Crystal & Symmetry & Case & Method & Defect formation energy E$_{form}$ of a closely spaced antisite pair [eV] \\
\hline
Cd2Ge2SbAs3 & C2 & As and Sb on each other's sites, charge: 0 & ML-r2SCAN+rVV10 & -0.05 \\